Estimates, from a fitted model

ML-estimated Debye temperature θ_D [K]:
Y3Cr3Fe6Ru2O22 = 536
Cu2HfSn = 260
Ge3SeTe2 = 214
BrCu2Sc = 252
Al2Fe = 596
Cmmm Bi3RhSc = 154
Ca2MnP2 = 370
YRh4B3.8Ta0.2 = 482
CsH12Ga3N2 = 232
Cs4EuSb2 = 103
Al9Co2Pd = 503
Mn0.9Al1.1 = 510
Cc CuBiSeTe = 172
Co2Ge3Pr3 = 291
LaAlRh = 238
CrCu2Ga = 299